Estimates, from a fitted model

For each compound: ML-estimated formation energy [eV/at.]; ML-estimated heat conductivity [W m⁻¹ K⁻¹]
Cl2 F7 Na2 O4 Sc1 | -1.82, 1.05
N2 Ni3 | 0.03, 28.5
Ni2 Sb1 | -0.23, 30.3
Ca5Fe2 | 0.05, 6.9
Na3H2 (P42/mnm) | -0.19, 28.1
CaSb2(H4O3)6 | -1.24, 1.51
In4 Pd1 Pr1 | -0.60, 24.6
Cl5 Rb1 Sn1 | -1.51, 0.78